Estimates for ideal, clean interfaces

{"formula": "Pm-3m SrMg(100) on I4/mmm Cs2HgO2(001)", "xc": "surrogate r²SCAN+rVV10", "remark": "this method failed a lab check: work of separation", "work of separation [J/m^2]": 1.01}